These calculated values have been blurred a little, so none is exact.

With exchange and correlation described by approximate r2SCAN+rVV10 with HSE06 band edges, the electron barrier from the lower sheet into the upper for a bilayer with PtTe2 on top of HfSe2 (remark: unreliable, as it has next to no gap) is about 0.80 eV.
Note that the approximate r2SCAN+rVV10 with HSE06 band edges electron barrier from the lower sheet into the upper for a bilayer with PtSSe on top of BiTeCl is about 1.9 eV.
The approximate r2SCAN+rVV10 with HSE06 band edges electron barrier from the lower sheet into the upper for a bilayer with MoSTe on top of WSTe is -0.3 eV.
The electron barrier from the lower sheet into the upper for a bilayer with InSe on top of WSi2N4, according to approximate r2SCAN+rVV10 with HSE06 band edges, is -1.36 eV.
This section concerns MoO3 on WSe2 (remark: unreliable, as it has next to no gap), whose electron barrier from the lower sheet into the upper in approximate r2SCAN+rVV10 with HSE06 band edges is -1.66 eV.
This section concerns a bilayer with BiTeBr on top of ZrS2, whose electron barrier from the lower sheet into the upper in approximate r2SCAN+rVV10 with HSE06 band edges is about -0.3 eV.
